Estimated by a model fitted to DFT

[surrogate r2SCAN+rVV10] LaOF (101)/Rb2O (111): separation work = 0.32 J/m2
[surrogate r2SCAN+rVV10] CdCl2 (0001)/CaCd2P2 (0001): separation work = 0.33 J/m2